# Output of a DFT surrogate for real and hypothetical materials (not first-principles results)

Within ML-r2SCAN, the Zr<sub>2</sub>Rh<sub>2</sub>GaBi(110) surface [I-42d, tetragonal] is found to have a tensile surface stress τ averaged over in-plane directions of 1.57 N/m.
Within ML-r2SCAN, the (100) surface of tungsten diphosphide (WP<sub>2</sub>) [Cmc2<sub>1</sub>, orthorhombic] is found to have a tensile surface stress τ averaged over in-plane directions of 1.78 N/m.
the K<sub>4</sub>TiO<sub>4</sub>(001) surface [P-1, triclinic] was studied in ML-r2SCAN, where its tensile surface stress τ averaged over in-plane directions equals 0.25 N/m.
Within ML-r2SCAN, the Cr<sub>2</sub>Ca<sub>7</sub>O<sub>15</sub>(010) surface [C2/m, monoclinic] is found to have a tensile surface stress τ averaged over in-plane directions of 0.44 N/m.
The (12-32) surface of As10C3 [R-3m] was studied in ML-r2SCAN+rVV10, where its tensile surface stress τ averaged over in-plane directions equals 0.47 N/m.
Within ML-r2SCAN, the AlSn<sub>3</sub>(131) surface [Cmce, orthorhombic] is found to have a tensile surface stress τ averaged over in-plane directions of 0.60 N/m.
Within ML-r2SCAN+rVV10, the ordered In<sub>0.5</sub>Ga<sub>0.5</sub>I<sub>2</sub>(001) surface [Pnna, orthorhombic] is found to have a tensile surface stress τ averaged over in-plane directions of 0.04 N/m.
Within ML-r2SCAN, the AgPGeSe<sub>3</sub>(010) surface [Cc, monoclinic] is found to have a tensile surface stress τ averaged over in-plane directions of 0.13 N/m.
Within ML-r2SCAN, the (01-15) surface of YbMo6Se8 [R-3] is found to have a tensile surface stress τ averaged over in-plane directions of 0.63 N/m.
Within ML-r2SCAN, the Sr<sub>2</sub>MgGe<sub>2</sub>(010) surface [C2/m, monoclinic] is found to have a tensile surface stress τ averaged over in-plane directions of 0.49 N/m.
Within ML-r2SCAN, the (100) surface of YBAgIn [F-43m] is found to have a tensile surface stress τ averaged over in-plane directions of 0.96 N/m.
Within ML-r2SCAN, the orthorhombic barium pyrophosphate(210) surface is found to have a tensile surface stress τ averaged over in-plane directions of 0.33 N/m.